- tetragonal Fe$_{21}$Ga$_{14}$Ni$_{9}$Pd$_{6}$ (P4/mmm): ML-r2SCAN lead of parallel spins over the best other order 5 meV per magnetic atom